Estimates for ideal, clean interfaces

{"formula": "K(100) on NiBr2(0001)", "xc": "ML-estimated r²SCAN+rVV10", "remark": "this method failed a lab check: work of separation", "interface separation energy [J/m^2]": 0.4}
{"formula": "Sc(0001)–TaN(11−20) (ε-TaN structure) interface", "xc": "ML-estimated r²SCAN+rVV10", "remark": "this method has passed no lab check, and failed one on pairs that react", "work of interfacial separation per unit area [J/m^2]": 3.94}
{"formula": "Rb2S(111) on WS2(0001)", "xc": "ML-estimated r²SCAN+rVV10", "interface separation energy [J/m^2]": 0.27}
{"formula": "Be(0001) on Nb2C(100)", "xc": "ML-estimated r²SCAN+rVV10", "interface separation energy [J/m^2]": 3.67}
{"formula": "AlF3(0001) on KSmS2(0001)", "xc": "ML-estimated r²SCAN+rVV10", "interface separation energy [J/m^2]": 0.34}
{"formula": "Cmcm ZrSi(010) on C2/m Pt3Si(10-1)", "xc": "ML-estimated r²SCAN+rVV10", "interface separation energy [J/m^2]": 3.44}
{"formula": "ThRh3(111) on LaNi2(111)", "xc": "ML-estimated r²SCAN+rVV10", "interface separation energy [J/m^2]": 3.06}
{"formula": "Ti6Ge5(110) on YIr2(111)", "xc": "ML-estimated r²SCAN+rVV10", "interface separation energy [J/m^2]": 4.28}
{"formula": "GdScO3(001) on Cu2GeSe3(010)", "xc": "ML-estimated r²SCAN+rVV10", "interface separation energy [J/m^2]": 1.28}
{"formula": "Ir3Ge7(100) on Fe3C(110)", "xc": "ML-estimated r²SCAN+rVV10", "interface separation energy [J/m^2]": 2.83}
{"formula": "Mg(10-11) on Ag3Sn(001)", "xc": "ML-estimated r²SCAN+rVV10", "interface separation energy [J/m^2]": 1.64}
{"formula": "K(110)–O-terminated PtCoO2(0001) (delafossite structure) interface", "xc": "ML-estimated r²SCAN+rVV10", "remark": "this method has passed no lab check, and failed one on pairs that react", "work of interfacial separation per unit area [J/m^2]": 2.74}